A fitted model's guesses

Calculations on amorphous B0.76Al0.17Zn0.07Ox with ML-r2SCAN+rVV10 (remark: a learned potential made the glass) yield a Young's modulus of 43.8 GPa.